Q: What does ML-HSE06 + SOC give for the junction between In$_{0.3125}$Ga$_{0.6875}$N and Al$_{0.8125}$Ga$_{0.1875}$N on a (0001) GaN substrate (remark: this method failed a lab check)?
A: The CBO (second layer relative to the first layer) is 1.72 eV.

Q: What does ML-r2SCANh give for hexagonal LaMg$_{2}$ZnP$_{3}$ (P6$_{3}$/mmc, No. 194)?
A: The formation energy from the elements is -1.01 eV/atom.

Task: estimate the ML-r2SCAN+rVV10 result for C2/c Pd5B2(100) on P3221 SiO2(10-11), fit 2 (remark: this method failed a lab check).
Answer: W$_{sep}$ 2.10 J/m^2

Task: estimate the ML-r2SCAN+rVV10 result for tetragonal Ca$_{2}$Ti$_{2}$O$_{5}$Br$_{2}$ (I4/mmm, No. 139).
Answer: estimated band gap 2.25 eV